Calculated results with some random noise added

Q: What does approximate HSE06 give for the Mo_W-N_Se complex in bulk 2H-WSe2?
A: The binding energy (positive if they attract) (Fermi level at mid-gap) is -0.08 eV.

Task: estimate the approximate HSE06 result for a nearest-neighbor pair of B on the Si site and B at a Si site in alpha-quartz SiO2 (P3221) (remark: the host may rearrange around B_Si–B_Si(0)).
Answer: binding energy for all-neutral constituents 2.81 eV

Q: What does approximate HSE06 give for In in place of one Ge atom paired with P on the Ge site in germanium?
A: The neutral binding energy is 1.27 eV.

Q: What does approximate HSE06 give for a complex of carbon at a nitrogen site and a C_N substitution in wurtzite AlN?
A: The binding energy (positive if they attract) (C_N(-1) + C_N(0) → C_N–C_N(-1)) is 0.52 eV.

Q: What does approximate HSE06 give for Al on Ge's site next to Y on Ge's site in quartz-type GeO2 (remark: Al_Ge–Y_Ge can rearrange into a lower defect; Y_Ge can rearrange into a lower defect)?
A: The association energy for Al_Ge(0) + Y_Ge(0) → Al_Ge–Y_Ge(0) is 1.61 eV.

Task: estimate the approximate HSE06 result for O in place of one C atom beside Ge replacing a Si atom in 4H-SiC.
Answer: neutral complex dissociation energy 0.24 eV

Task: estimate the approximate HSE06 result for N at a site normally held by S and Nb at a site normally held by Mo on neighbouring sites in 2H-MoS2.
Answer: E_B (neutral) -0.14 eV

Q: What does approximate HSE06 give for La in place of one Hf atom paired with substitutional Sc on the Hf sublattice in monoclinic HfO2 (P21/c) (remark: the host may rearrange around La_Hf–Sc_Hf(0))?
A: The binding energy for La_Hf(0) + Sc_Hf(0) → La_Hf–Sc_Hf(0) is 1.65 eV.

Task: estimate the approximate HSE06 result for one Ge atom in place of a host Si atom immediately neighbouring the Si_N substitutional defect in β-Si3N4 (remark: Ge_Si–Si_N can rearrange into a lower defect).
Answer: association energy for Ge_Si(0) + Si_N(+2) + h⁺ → Ge_Si–Si_N(+3) 3.19 eV

Q: What does approximate HSE06 give for the Sc_Zr-H_i pair in monoclinic ZrO2 (P21/c)?
A: The binding energy for Sc_Zr(0) + H_i(+1) → Sc_Zr–H_i(+1) is 0.51 eV.

Q: What does approximate HSE06 give for N on O's site next to Nb on Sn's site in rutile SnO2?
A: The binding energy (attraction positive) for N_O(0) + Nb_Sn(+1) → N_O–Nb_Sn(+1) is -0.33 eV.

Q: What does approximate HSE06 give for a complex of a C atom occupying a Si site and a C atom occupying a Si site in zinc-blende SiGe (an ordered alloy) (remark: C_Si–C_Si can rearrange into a lower defect; C_Si(0) can rearrange into a lower defect)?
A: The fixed-charge binding energy for C_Si(0) + C_Si(0) → C_Si–C_Si(0) is -0.51 eV.

Task: estimate the approximate HSE06 result for a complex of molybdenum substituting for indium and a fluorine interstitial in bixbyite In2O3 (remark: F_i can rearrange into a lower defect).
Answer: complex binding energy, Mo_In(+2) + F_i(-1) → Mo_In–F_i(+1) 0.92 eV

Task: estimate the approximate HSE06 result for the nearest-neighbour pair of F on the O sublattice and a single F atom replacing O in β-Ga2O3.
Answer: binding energy for E_F pinned at the conduction band's bottom -0.44 eV

Task: estimate the approximate HSE06 result for a lithium atom occupying a beryllium site next to lithium replacing a beryllium atom in wurtzite BeO.
Answer: binding energy of the -1 complex 0.22 eV

Task: estimate the approximate HSE06 result for a single Mg atom replacing Ti directly beside an empty O lattice site in anatase TiO2 (remark: Mg_Ti–v_O(+2) is lower with its parts further apart; the host may rearrange around Mg_Ti–v_O(+2)).
Answer: binding energy (positive if they attract) (Mg_Ti(0) + v_O(+2) → Mg_Ti–v_O(+2)) -0.1 eV

Task: estimate the approximate HSE06 result for substitutional O on the N site paired with interstitial F at nearest-neighbour distance in wurtzite GaN (remark: O_N–F_i(+2) can rearrange into a lower defect; F_i can rearrange into a lower defect).
Answer: binding energy (positive if they attract) (O_N(+1) + F_i(+1) → O_N–F_i(+2)) -0.15 eV

Task: estimate the approximate HSE06 result for N on O's site next to Si on Sc's site in bixbyite Sc2O3.
Answer: neutral binding energy 3.56 eV

Task: estimate the approximate HSE06 result for a Li atom occupying a Mg site beside Li on the Mg site in MgO (Fm-3m).
Answer: pair binding energy (Li_Mg(-1) + Li_Mg(-1) → Li_Mg–Li_Mg(-2)) -0.31 eV

Task: estimate the approximate HSE06 result for the Si_Zn substitutional defect directly beside one Cl atom in place of a host O atom in wurtzite ZnO (P63mc).
Answer: equilibrium binding energy at the conduction band's bottom -1.04 eV

Task: estimate the approximate HSE06 result for a single Si atom replacing In paired with Te occupying one As site at nearest-neighbour distance in CuAu-type InGaAs2 (an ordered alloy).
Answer: binding energy (Fermi level at mid-gap) -0.42 eV

Task: estimate the approximate HSE06 result for the V_Cd-V_Cd complex in zinc-blende CdTe (remark: v_Cd–v_Cd can rearrange into a lower defect).
Answer: complex binding energy for total charge -3 0 eV

Q: What does approximate HSE06 give for the Si_B-Si_B complex in cubic BN?
A: The complex binding energy, Si_B(0) + Si_B(+1) → Si_B–Si_B(+1) is 0.77 eV.

Q: What does approximate HSE06 give for the As_Ga substitutional defect paired with B substituting for Ga at nearest-neighbour distance in zinc-blende GaAs (F-43m)?
A: The complex binding energy for total charge 0 is 0.42 eV.

Task: estimate the approximate HSE06 result for the first-neighbour pair formed by the Li_Zn substitutional defect and N occupying one Se site in zinc-blende ZnSe.
Answer: pair binding energy at total charge -2 -0.44 eV

Task: estimate the approximate HSE06 result for the Al_Hf-Y_Hf complex in HfZrO4 (Pc) (an ordered alloy) (remark: the host may rearrange around Al_Hf–Y_Hf(0)).
Answer: pair binding energy (Al_Hf(0) + Y_Hf(0) → Al_Hf–Y_Hf(0)) 1.25 eV

Q: What does approximate HSE06 give for the Si_Hf-Y_Hf complex in hafnon (HfSiO4)?
A: The association energy for Si_Hf(0) + Y_Hf(-1) → Si_Hf–Y_Hf(-1) is -0.05 eV.

Q: What does approximate HSE06 give for the 1NN complex of substitutional Si on the In site with a single Cd atom replacing In in zinc-blende InP?
A: The binding energy associated with Cd_In(-1) + Si_In(+1) → Cd_In–Si_In(0) is 0.27 eV.

Q: What does approximate HSE06 give for Be on Al's site next to Te on As's site in zinc-blende AlAs (F-43m)?
A: The binding energy, neutral complex from neutral partners is 2.57 eV.